Mg3Pd4Fe in Pmn21 by ML-r2SCAN meta-GGA -> compression modulus 110 GPa
Re₃Fe₄Ti in P-6m2 by ML-r2SCAN meta-GGA -> compression modulus 216 GPa
La₂₄Mg₉BRu in P3 by ML-DFT-LDA -> compression modulus 33.8 GPa
Zr₆RhAl₂ in P-62m by ML-r2SCAN meta-GGA -> compression modulus 112 GPa
YHfGe in P6₃/mmc by ML-DFT (PBEsol) -> compression modulus 92 GPa
Dy₃NiCr in C2/m by ML-r2SCAN meta-GGA -> compression modulus 56 GPa
Co₂CdSnTeS₃ in Cm by ML-r2SCAN meta-GGA -> compression modulus 54 GPa
ordered Cd₀.₇₅Hg₀.₂₅SbO₃F in C2/m by ML-r2SCAN+rVV10 -> compression modulus 121 GPa
Ta₂GaP in P6₃/mmc by ML-r2SCAN meta-GGA -> compression modulus 182 GPa
Y₆Rh₂Zn in P3m1 by ML-r2SCAN meta-GGA -> compression modulus 60 GPa
NiHf2N2 in P6322 by ML-r2SCAN meta-GGA -> compression modulus 234 GPa
Ca3CdZnAs2S2 in P2/m by ML-r2SCAN+rVV10 -> compression modulus 62 GPa